{"formula": "Co2Si9Sn3GeMo6", "sg": "P2/m", "xc": "ML-r²SCAN", "E_coh [eV/atom]": 4.92}
{"formula": "Na3Ta(Te2)4", "sg": "I-42m", "xc": "ML-r²SCAN", "integrated IR intensity (strongest peak) [km/mol]": 412}